Compound & Space group & Functional & Least unscreened plasma energy over polarisations [eV] \\
\hline
Ca$_{3}$W$_{2}$N$_{6}$ & No. 139 & ML-r2SCAN meta-GGA & 0.17 \\
Y2NiGa9 & P4/mmm & ML-r2SCAN meta-GGA & 3.65 \\
AcY$_{2}$Ni$_{2}$In$_{2}$N$_{3}$ & No. 139 & ML-r2SCAN meta-GGA & 1.50 \\
Th$_{5}$Ir$_{2}$Ag & No. 140 & ML-r2SCAN meta-GGA & 2.42 \\